Estimated by a model fitted to DFT

| compound | theory | work of separation per unit area [J m-2] |
|---|---|---|
| Pm-3m KMgH3(100) on F-43m VFeSb(110) | ML-predicted r2SCAN+rVV10 | 0.9 |
| ScRh3(111)/niobium(111) interface | ML-predicted r2SCAN+rVV10 | 4.5 |